tetragonal HfNbMg₆ (No. 123) | ML-r²SCAN | spectral reflectance R(λ) at 633 nm: 53.8 %
Zr2ZnGa9 (P4/mmm) | ML-r²SCAN | spectral reflectance R(λ) at 633 nm: 71.6 %
rhombohedral La₃Ni₇Pt₂ (No. 166) | ML-r²SCAN | spectral reflectance R(λ) at 633 nm: 58.0 %
Ba4Ca4Sb4PdF (I4/mmm) | ML-r2SCAN+rVV10 | spectral reflectance R(λ) at 633 nm: 29.4 %